| Compound | Space group | System | Functional | Result |
|---|---|---|---|---|
| La3Dy2Cr5S5 (lanthanum dysprosium chromium sulfide) | P63mc | - | ML-r2SCAN | ⟨ε_2^inter⟩ (800–2500 nm) 23.1 |
| Ca2Rh3AuSb4 (calcium rhodium gold antimonide) | P-4m2 | - | ML-r2SCAN | Fermi-level density of states 0.489 per eV per atom |
| Ni3Al5 intermetallic | C2/c | - | ML-r2SCAN | ⟨ε_2^inter⟩ (800–2500 nm) 37.1 |
| Au4InGa2 intermetallic | P1 | - | ML-r2SCAN | root-mean-square Fermi velocity 8.1 ×10⁵ m/s |
| CuMnSe2 (copper manganese selenide) | P-4m2 | - | ML-r2SCAN+rVV10 | phonon free energy F_ph(298 K) -37 meV atom⁻¹ |
| K2CdP2O7 | R32 | at T = 300 K | ML-r2SCAN+U | median mean free path of heat-carrying phonons 8.7 nm |
| MnSiS4 | C2/m | - | ML-HSE06 | predicted minimum direct energy gap 1.21 eV |
| Bi2Co(SO4)2(TeO3)2 | P-1 | - | ML-r2SCAN+U | energy separation to the next conduction band of the same spin 0.14 eV |
| Ta5O2Al | I4/mcm | - | ML-r2SCAN | absorptance averaged over the solar spectrum in the opaque limit 43.2 % |
| In3YO6 (indium yttrium oxide) | R32 | - | ML-r2SCAN | average volume per atom 13.6 Å^3/atom |
| Ta3Mo2Os | P-3m1 | - | ML-r2SCAN | mean sound speed 3.11 km s⁻¹ |
| IrAuGa intermetallic | Pnma | - | ML-r2SCAN | total DOS at the Fermi energy 0.370 per eV per atom |